At the ML-r2SCAN+U level, tetragonal MgSnMoO6 in P4_2nm shows a hole eff. mass of 2.19 m₀.